# Predictions of a model fitted to DFT for known or invented materials (not first-principles results)

| compound | symmetry | case | theory | remark | result |
|---|---|---|---|---|---|
| CdAlGeAs3 | P2_1, no. 4 | neutral arsenic vacancy, μ_As at the As-rich limit | ML-r2SCAN | - | ΔEf 2.36 eV |
| MnFe4SiB2 | I4/mcm, no. 140 | (001) surface | ML-RPBE | - | sulfur adsorption energy calculated with the RPBE functional -1.89 eV |
| AlAs0.6875Sb0.3125–InP heterointerface, strained to AlAs (001) | - | - | ML-HSE06 + SOC | this method failed a lab check | barrier height for holes going from AlAs0.6875Sb0.3125 to InP 0.37 eV |
| CaHgTi2O6 | P4_22_12, no. 94 | aluminum replacing titanium, defect formation energy minimized over growth conditions | ML-r²SCAN with HSE06 band edges | further charges may be stable | midgap formation energy 0.32 eV |
| Li2InI3 | Cmcm, no. 63 | - | ML-rev-vdW-DF2 | - | ΔEf -0.94 eV per atom |
| amorphous Si88Ba12 oxynitride with 55% N | - | - | ML-r2SCAN | a learned potential made the glass | static relative permittivity 8.0 |
| (W,Ge)Ox-inserted amorphous SiO2/HfO2 (inserted cations: 75% W, 25% Ge) | - | - | ML-r2SCAN | a learned potential made the glass; this method failed a lab check; the HfO2 is largely crystalline | shift in threshold voltage -0.193 V |
| Rb3Zr3Ti3AlO15 | P-1, no. 2 | calculated at 300 K | ML-r2SCAN | - | lattice thermal conductivity κl in the absence of isotopic disorder 2.56 W/mK |
| Ca2LaTaO6 | R-3, no. 148 | (11-23) surface | ML-r2SCAN | - | ionization potential (IP) 5.41 eV |
| BaCrO3 | P4/mmm, no. 123 | (101) surface | ML-r2SCAN | - | ionization potential (IP) 3.78 eV |
| Mg4Te3Se | Pmn2_1, no. 31 | tellurium-on-selenium antisite | ML-r²SCAN+rVV10 with HSE06 band edges | further charges may be stable | ε(+/0) − Ev 0.09 eV |
| Ba2Ca3Al2 | C2/m, no. 12 | - | ML-r2SCAN | - | bare plasma frequency ωpl 1.88 eV |
| amorphous Hf21.7Ga15.5Zr3.7O29.6N29.6 | - | - | ML-r²SCAN+rVV10 | a learned potential made the glass | mass density (ρ) 8.06 g cm⁻³ |
| K2PdSe2 | Immm, no. 71 | - | ML-r²SCAN+rVV10 | - | B0 34.6 GPa |
| MnPt4 | I4/m, no. 87 | - | ML-PBEsol | - | electrical resistivity at 300 K 42.2 μΩ·cm |
| Cs2SeO3 | P-3m1, no. 164 | (10-13) surface | ML-r2SCAN | - | E_surf 0.20 J/m^2 |
| CuNbN2 | R-3m, no. 166 | temperature: 300 | ML-r2SCAN | - | Tr(κL)/3 of the isotopically pure material at 300 K (BTE, r2SCAN functional) 6.3 W/mK |
| brownmillerite-type Ca2Al2O5(010)/kesterite Cu2ZnSnS4(100) heterojunction | - | - | ML-r²SCAN+rVV10 with HSE06 band edges | - | barrier height for holes going from Ca2Al2O5 to Cu2ZnSnS4 -2.01 eV |
| HfRh3/InGaP2(001) Schottky contact | - | - | ML-r2SCAN | - | interfacial energy per unit area (γ_int) -0.24 J/m^2 |
| Dy3BrCl2O3 | P4mm, no. 99 | native dysprosium interstitial | ML-DD-RSH-CAM | further charges may be stable; 4f levels left out | ε(+/0) − Ev 5.73 eV |
| amorphous Si29.6Mg5.6O64.8 | - | - | ML-r²SCAN with HSE06's shift | a learned potential made the glass; this method failed a lab check | estimated optical band gap (Tauc) 6.84 eV |
| Mg2VO3(AsO4) | Cm, no. 8 | - | ML-r2SCAN | - | static k value 9.9 |
| amorphous Al79W11Zn10 oxide | - | - | ML-r²SCAN+rVV10 | a learned potential made the glass | elastic modulus 129 GPa |
| Cs2Li11IBr12 | P-1, no. 2 | - | ML-HSE06 | - | estimated Eg 5.41 eV |
| AgNiSe2 | P-3m1, no. 164 | - | ML-r²SCAN+rVV10 | - | G-modulus 22.7 GPa |
| Pnma NiGe(001) on R-3m NaTmS2(0001) | - | - | ML-r²SCAN+rVV10 | this method failed a lab check | work of separation (WoS) 0.48 J/m^2 |
| Ag4SeS | P4mm | - | ML-HSE06 | - | electronic dielectric constant 6.73 |
| amorphous In19.3Ti16.3Zn1.5O63 | - | - | ML-r²SCAN+rVV10 | a learned potential made the glass | ΔEf -2.56 eV per atom |
| trigonal TiTe2(0001)/rhombohedral SrZrN2(10-14) | - | - | ML-r²SCAN+rVV10 with HSE06 band edges | this method failed a lab check | barrier height ΦBn 0.80 eV |
| In0.25Ga0.75Sb–In0.25Al0.375Ga0.375Sb heterointerface, strained to InAs (001) | - | - | ML-HSE06 + SOC | this method failed a lab check | barrier height for holes going from In0.25Ga0.75Sb to In0.25Al0.375Ga0.375Sb 0.16 eV |
| VH2 on Si(001), with segregated B | - | - | ML-r2SCAN | - | interfacial energy per unit area (γ_int) 1.19 J/m^2 |
| monolayer MoTe2 on HfSiS | - | - | ML-r²SCAN+rVV10 with HSE06 band edges | this method failed a lab check | barrier height ΦBn 1.00 eV |